{"formula": "junction between Al0.4375Ga0.5625As and GaAs0.3125P0.6875, (110) orientation, at the in-plane lattice constant of Al0.0625Ga0.9375As", "xc": "ML-HSE06 + spin-orbit coupling", "remark": "this method failed a lab check", "conduction band lineup (second layer measured from the first layer) [eV]": -0.17}
{"formula": "LaPrSi2O7", "sg": "P2_12_12_1", "xc": "ML-r2SCAN, quasi-harmonic to first order", "r²SCAN orientation-averaged coefficient of linear thermal expansion at room temperature [ppm/K]": 7.1}
{"formula": "AlTiNS2", "sg": "P-3m1", "case": "neutral N vacancy, nitrogen-rich environment", "xc": "ML-r2SCAN", "formation energy E_f [eV]": 3.39}
{"formula": "Gd3GaO6", "sg": "Cmc2_1", "xc": "ML-r2SCAN and HSE06", "electronic contribution to the dielectric constant": 3.82}
{"formula": "a-Al2O3 with a Hf3Cu metal gate", "xc": "ML-r2SCAN", "remark": "a learned potential made the glass", "rigid work of separation [J/m²]": 3.53}
{"formula": "NaInSb3As", "sg": "Pnma", "xc": "ML-HSE06", "estimated energy gap [eV]": 0.66}
{"formula": "junction between MgS0.9375Se0.0625 and Al0.6875Ga0.3125As0.875P0.125, (001) orientation, at the in-plane lattice constant of ZnSe", "xc": "ML-HSE06 + spin-orbit coupling", "remark": "this method failed a lab check", "conduction band lineup (second layer measured from the first layer) [eV]": -0.13}
{"formula": "Cl-doped W at 400 K", "xc": "ML-r2SCAN", "intergranular segregation free energy [eV]": -2.81}
{"formula": "TaRuSb", "sg": "F-43m", "case": "Ti replacing Sb", "xc": "ML-HSE06", "remark": "further charges may be stable", "(0/-1) level relative to the valence band maximum [eV]": 0.07}
{"formula": "Pb16CaTi15O48", "sg": "R3", "case": "(10-11) surface plane", "xc": "ML-r2SCAN", "E_surf [J/m²]": 0.83}
{"formula": "a-In0.7Si0.16Sn0.14O1.65", "xc": "ML-r2SCAN", "remark": "a learned potential made the glass", "low-frequency dielectric constant": 14.0}
{"formula": "Ca in Al at 400 K", "xc": "ML-r2SCAN", "intergranular segregation free energy [eV]": -1.14}